## glassy SiO2-BaO (molar ratio 75:25)
ML-r²SCAN results
remark: a learned potential made the glass
static dielectric constant: 7.06

## Pt(001) on TiO2(101) (rutile structure)
ML-r2SCAN+rVV10 with HSE06 band edges results
n-type Schottky barrier height: 0.95 eV